Approximate values from a learned model for possibly hypothetical materials:

[ML-r2SCAN meta-GGA] MoCr₃H₄ (space group P6₃/mmc, no. 194): estimated bandgap = 0.00 eV
[ML-r2SCAN meta-GGA] B₃₁SN₃₂ (space group Imm2, no. 44): optical dielectric constant calculated with r2SCAN = 4.42
[ML-r2SCAN meta-GGA] (100) CuN₂ surface (space group Pna2₁, no. 33), from the bulk band edges: ionization potential (IP) = 4.96 eV
[ML-HSE06 hybrid DFT] YNbF₆ (space group R3, no. 146): estimated bandgap = 2.18 eV
[ML-r2SCAN meta-GGA] (0001) SrZr₂N₃ surface (space group P-3m1, no. 164): surface energy γ = 1.20 J/m2
[ML-r2SCAN+rVV10] film of F-43m ScPdSb (110) on Fm-3m hafnium nitride (100), lattice match 2 (remark: this method failed a lab check): work of separation = 1.81 J/m2
[ML-r2SCAN+rVV10] CdHg₃Se₄ (space group P-43m, no. 215): ΔHf = -0.35 eV atom⁻¹
[ML-r2SCAN+U+rVV10] Rb2Ag3Sn5Cl30 (space group Cm): hole effective mass = 8.3 mₑ
[ML-r2SCAN+rVV10 with HSE06 band edges] monolayer PtTe2 on As(0001) (remark: this method failed a lab check): ΦBn = 0.44 eV
[ML-r2SCAN meta-GGA] Cu3Rh2Sb (space group P63/mmc), (10-14) surface: surface energy γ = 1.41 J/m2
[ML-r2SCAN meta-GGA] Ti₂Pt₉Ga (space group P4/mmm, no. 123): shear modulus μ = 101 GPa
[ML-r2SCAN meta-GGA] Ag₃ScGeO₅ (space group Cm, no. 8): low-frequency dielectric constant = 12.4